Machine-learning estimates, not calculations

- ScNi2(110)/Ag(110) interface: ML-r2SCAN+rVV10 work of separation 3.2 J/m²